Estimated by a model fitted to DFT

Calculations on pyrite-type palladium diarsenide (100) grown on cubic lanthanum monoselenide (100) with ML-estimated r2SCAN+rVV10 yield a W_sep of 2.07 J m-2.
Calculations on the N-terminated Ti3AlN(111) (antiperovskite type)/potassium(110) interface with ML-estimated r2SCAN+rVV10 (remark: this method has passed no lab check, and failed one on pairs that react) yield a W_sep of 1.08 J m-2.
Calculations on P4/mbm Hf3Si2(100) on Fd-3m Ge(111) with ML-estimated r2SCAN+rVV10 (remark: this method failed a lab check: work of separation) yield a W_sep of 2.76 J m-2.
Calculations on monoclinic CuAl(10-1) grown on cubic calcium sulfide (100) with ML-estimated r2SCAN+rVV10 (remark: this method failed a lab check: work of separation) yield a W_sep of 1.05 J m-2.
With ML-estimated r2SCAN+rVV10, we obtain for the strontium molybdate (001) (scheelite type)/gold(001) interface (remark: this method failed a lab check: a work of adhesion's change between two substrates) a W_sep of 0.55 J m-2.
With ML-estimated r2SCAN+rVV10, we obtain for NaCl-type ThGe(100) grown on tetragonal barium titanate (100) (remark: this method failed a lab check: work of separation) a W_sep of 1.29 J m-2.
Calculations on hexagonal dihafnium sulfide (10-12) grown on delafossite PtCoO2(01-12) with ML-estimated r2SCAN+rVV10 yield a W_sep of 4 J m-2.
Calculations on orthorhombic Ag3Sn(100) grown on hexagonal SrPd5(0001) with ML-estimated r2SCAN+rVV10 yield a W_sep of 3.15 J m-2.
With ML-estimated r2SCAN+rVV10, we obtain for C49 zirconium disilicide (021) grown on rhombohedral Sb2TeSe2(0001) (remark: this method failed a lab check: work of separation) a W_sep of 0.48 J m-2.
With ML-estimated r2SCAN+rVV10, we obtain for I-4 Zr3Te(100) on P63/mmc K3As(10-11) (remark: this method failed a lab check: work of separation) a W_sep of 1.18 J m-2.
Calculations on tetragonal PdHg(101) grown on cubic Mo3Ge(100) with ML-estimated r2SCAN+rVV10 yield a W_sep of 2.78 J m-2.
With ML-estimated r2SCAN+rVV10, we obtain for monoclinic arsenic telluride (100) grown on P-AuBr(001) a W_sep of 0.18 J m-2.
Calculations on the calcium tungstate (112) (scheelite type)/tantalum(110) interface with ML-estimated r2SCAN+rVV10 (remark: this method failed a lab check: a work of adhesion's change between two substrates) yield a W_sep of 1.8 J m-2.
Calculations on I-4 Ti3Ge(101) on I41/amd SrCu2O2(100) with ML-estimated r2SCAN+rVV10 (remark: this method failed a lab check: work of separation) yield a W_sep of 2.62 J m-2.
Calculations on cubic ruthenium aluminide (100) grown on rock-salt sodium iodide (110) with ML-estimated r2SCAN+rVV10 (remark: this method failed a lab check: work of separation) yield a W_sep of 1.09 J m-2.
Calculations on cubic ScPd3(100) grown on L12 trinickel silicide (100) with ML-estimated r2SCAN+rVV10 yield a W_sep of 4.22 J m-2.